# A fitted model's guesses

## PbHf2O6 in P42/mnm
ML-r2SCAN+rVV10 results
effective mass of a hole (m*_h): 1.77 m₀

## ScInAl2O6 in P-3m1, (01-14) surface, from the bulk band edges
ML-HSE06 results
valence band maximum below the vacuum level: 7.95 eV

## InPt4B3 in Pmmm
ML-r2SCAN results
plasma energy ħω_p: 4.92 eV

## Fe3Mn2F15 in C2/c
ML-r2SCAN results
effective mass of a hole (m*_h): 5.8 m₀

## LaYMo2N6 in Pc, (001) surface
an ML model of the study of adsorption in HSE06+D4 (starting from r2SCAN's structures) results
energy of adsorption of hydrogen from D4-corrected HSE06: -0.93 eV

## melt-quenched amorphous Si0.91Ti0.06Sr0.03O1.97
ML-r2SCAN results
remark: a learned potential made the glass
predicted E_g including tail states: 3.71 eV

## Pt6In2Mg8Na in P4/mmm
ML-r2SCAN results
plasma energy ħω_p: 5.53 eV

## MoB/GaN(000-1)
ML-r2SCAN results
interface energy per unit area: 2.13 J m-2